Values estimated by a neural network:

Task: estimate the ML-r²SCAN result for Y6Ir5Ga7 in P21.
Answer: reflectance (dip in reflectance) 44 %

Task: estimate the ML-r²SCAN result for Ca4ZrNb3C8 in R-3m.
Answer: reflectance (dip in reflectance) 31 %

Q: What does ML-r²SCAN give for TiNaAsO in P4/nmm?
A: The reflectance (dip in reflectance) is 27 %.

Task: estimate the ML-r²SCAN result for Ti4C2S in Fmm2.
Answer: reflectance (dip in reflectance) 38 %